Machine-learning estimates, not calculations

monoclinic HfO2 (P21/c), In on Hf's site next to a vacancy of Hf; ML-HSE06 (remark: shallow levels aren't counted); transition level ε(+/0) measured from the VBM 0.66 eV